Predictions of a model fitted to DFT for materials that may not exist.

Crystal & Space group & Functional & Phonon-limited resistivity at 300 K [μΩ cm] \\
\hline
Rh$_5$Co$_4$ & I4/mmm & ML-PBEsol & 11 \\
Pd2Re & Pnnm & ML-r²SCAN & 21 \\
PdZr$_4$As & P4/mcc & ML-r²SCAN & 87 \\
Sr3WN3 & Cmcm & ML-r²SCAN & 90 \\
Co$_3$SeS$_2$ & P$\bar{3}$m1 & ML-r²SCAN & 40 \\
CsC8 & P6222 & ML-PBEsol & 9 \\
Ag$_4$Pd$_2$Sr & I4/mmm & ML-PBEsol & 8 \\
Au$_4$Mo & I4/m & ML-PBEsol+SOC & 26 \\
Ru$_4$Ba$_6$RbN$_5$ & C2/m & ML-r²SCAN & 54 \\
Ni$_5$Ca & P1 & ML-r²SCAN & 16 \\
Sn$_4$Y$_3$Sb$_2$ & Cmmm & ML-PBEsol+SOC & 27 \\
La$_2$Ca$_{31}$Sr$_3$Ba$_4$ & P6$_3$mc & ML-PBEsol & 90 \\
Fe$_8$MgLa$_3$ & R3m & ML-r²SCAN & 89 \\
Au$_7$Pd$_{42}$Ag$_{12}$Al$_3$ & P1 & ML-PBEsol+SOC & 17 \\
ruthenium ditelluride (RuTe$_2$) & P$\bar{3}$m1 & ML-PBEsol+SOC & 45 \\
Pt$_2$NiMg$_4$ & R$\bar{3}$m & ML-r²SCAN & 10 \\
Zn$_9$PdRu$_2$ & P4/mmm & ML-r²SCAN & 19 \\
BiLa$_5$Sb$_4$ & Immm & ML-r²SCAN & 41 \\
W$_2$La$_2$Si$_2$C & C2/m & ML-r²SCAN & 57 \\
AlW$_3$LiC$_4$ & R3m & ML-r²SCAN & 37 \\
Pd$_6$Ag$_5$ScY$_3$ & P312 & ML-PBEsol & 14 \\
Zn$_6$ZrGd & Fm$\bar{3}$m & ML-r²SCAN & 26 \\
Co$_2$CuTe$_4$ & P1 & ML-r²SCAN & 74 \\
Sr5Mg15Zn16Au4 & P3m1 & ML-PBEsol & 28 \\
ErBaS$_2$ & R$\bar{3}$m & ML-r²SCAN & 24 \\
HoZnBNb & P4/nmm & ML-r²SCAN & 47 \\
InAu$_2$Al$_2$ & P4/mbm & ML-r²SCAN & 13 \\
ZnMgLaCa & F$\bar{4}$3m & ML-r²SCAN & 38 \\
Y2Ni3Ge5 & Ibam & ML-r²SCAN & 32 \\
SrGaCo9Ir15Pd & Pm & ML-r²SCAN & 59 \\
trinickel phosphide (Ni$_3$P) & P2/c & ML-r²SCAN & 23 \\
Al$_2$Sn$_2$La$_4$Tb$_3$ & Immm & ML-r²SCAN & 175 \\